formula, space group, system, theory, remark, result
Sn3GeBr8, R-3m, -, ML-HSE06, -, estimated band gap 2.6 eV
MgBe4Al9Te20, P312, -, ML-r2SCAN, -, estimated band gap 0.0 eV
Ca4CoZr, F-43m, -, ML-r2SCAN, -, estimated band gap 0.0 eV
fcc Co(110)/rhombohedral LaCuO2(01-12) interface, -, -, ML-r2SCAN+rVV10 with HSE06 band edges, this method failed a lab check, n-SBH 1.5 eV
Cs3NaBa2H8, P-1, -, ML-r2SCAN, -, hole effective mass 1.6 m_0
GaInAu2, P21/m, "neutral vacant In site, In-rich", ML-r2SCAN, -, defect formation enthalpy ΔHf 1.0 eV
iron diarsenide, Pnnm, "Mo incorporated on the As sublattice, in the growth that favours it most", ML-r2SCAN with HSE06 band edges, further charges may be stable, midgap formation energy 3.3 eV
iron oxyfluoride, P21/c, -, ML-r2SCAN, -, ε∞ (r2SCAN) 4.6
Pt8Cr6Ti6C5, Pmm2, -, "ML-r2SCAN, quasi-harmonic to first order", -, αV/3 at 300 K (r2SCAN) 8 ppm/K
"InGaAs (In fraction 0.9375)/MgS heterojunction, strained to GaAs (001)", -, -, ML-HSE06 + SOC, this method failed a lab check, barrier height for holes going from In0.9375Ga0.0625As to MgS 2.5 eV
ZrO2, P42/nmc, interstitial H, ML-r2SCAN with HSE06 band edges, further charges may be stable, transition level ε(1+/0) measured from the VBM 4.3 eV
amorphous 78ZrO2·22SnO2, -, -, ML-r2SCAN+rVV10, a learned potential made the glass, mass density 5.7 g/cc
Al0.5Ga0.5As0.125Sb0.875/Hg0.5Zn0.5Te on GaSb(001), -, -, ML-HSE06 + SOC, this method failed a lab check, barrier height for holes going from Al0.5Ga0.5As0.125Sb0.875 to Hg0.5Zn0.5Te 0.1 eV
AuGa3Sc2Mg2Nd2, P4/mmm, -, ML-r2SCAN, -, ΔHf -0.6 eV per atom
Y4BiAsTe2, P2/m, (111) surface, ML-r2SCAN+rVV10, -, E_vac − EF 3.2 eV
Ni2Nb9Zr9N20, P2/m, -, ML-r2SCAN+rVV10, -, estimated band gap 0.0 eV
amorphous Zr35Co15Si15B35, -, -, ML-r2SCAN, a learned potential made the glass, mass density 6.1 g/cc
barium carbonate, Pmmn, Cl incorporated on the O sublattice, ML-HSE06, further charges may be stable, transition level ε(1+/0) measured from the VBM 3.6 eV
Mo-terminated Mo2B(001) (CuAl2 type)–La(111) interface, -, -, ML-r2SCAN+rVV10, this method failed a lab check, separation work 3.1 J/m^2
SnCd3Zn2TeO10, P-31c, -, ML-r2SCAN and HSE06, -, high-frequency dielectric constant 4.1
WZr3C4, Pm-3m, (100) surface, an ML model of the study of adsorption in HSE06+D4 (starting from r2SCAN's structures), -, adsorption energy ΔE_H calculated with HSE06+D4 -0.5 eV
MnBr3, P-1, -, ML-r2SCAN+U+rVV10, -, electron band mass 2.0 m_0
Mg2BaSi, P4/nmm, -, ML-r2SCAN, -, ρ(300 K) 51 uOhm cm
Mg2CdMoO6, R3, -, ML-r2SCAN, -, electron band mass 2.5 m_0